Calculated results with some random noise added

| Formula | Space group | System | Functional | Remark | Result |
|---|---|---|---|---|---|
| monoclinic HfO2 | - | Ba on Hf's site next to Ta on Hf's site | approximate HSE06 | the host may rearrange around Ba_Hf–Ta_Hf(+2); a lower state of Ba_Hf–Ta_Hf(+2) may be missing; the host may rearrange around Ba_Hf(+1); a lower state of Ba_Hf(+1) may be missing | energy lowering upon pairing, Ba_Hf(+1) + Ta_Hf(+1) → Ba_Hf–Ta_Hf(+2) -0.19 eV |
| silicon | - | one Pd atom in place of a host Si atom and interstitial H side by side | approximate HSE06 | - | binding energy (attraction positive) for Pd_Si(0) + H_i(+1) → Pd_Si–H_i(+1) 1.11 eV |
| alpha-Ge | - | nearest-neighbour pair of the H_i defect and a single Sn atom replacing Ge | approximate HSE06 | - | binding energy of the pair in charge state -1 0.04 eV |
| 3C-SiC | F-43m | Al_Si-H_i pair | approximate HSE06 | Al_Si(0) may not be converged | binding energy for all-neutral constituents 2.96 eV |
| crystalline InGaZnO4, with Ga and Zn ordered in rows | - | Hf on In's site next to a vacancy of Zn | approximate HSE06 | - | pair binding energy for a Fermi level at the conduction band's bottom 0.73 eV |
| wurtzite GaN | P63mc | nearest-neighbour pair of Al occupying one Ga site and B on the Ga sublattice | approximate HSE06 | - | neutral complex dissociation energy -0.12 eV |
| molybdenite (MoS2) | P63/mmc | C substituting for S next to substitutional W on the Mo sublattice | approximate HSE06 | - | binding energy (positive if they attract) (between neutral defects) 0.24 eV |
| monoclinic ZrO2 | - | Ge_Zr-N_O pair | approximate HSE06 | - | binding energy (positive if they attract) (Fermi level at mid-gap) 0.37 eV |